| Compound | Space group | Theory | Second-order elastic constant C13 [GPa] |
|---|---|---|---|
| tetragonal Li2Ca2Pa3O10 | I4/mmm | ML-r²SCAN | 75 |
| orthorhombic ordered SnS0.75Se0.25 | Cmmm | ML-r²SCAN+rVV10 | 40 |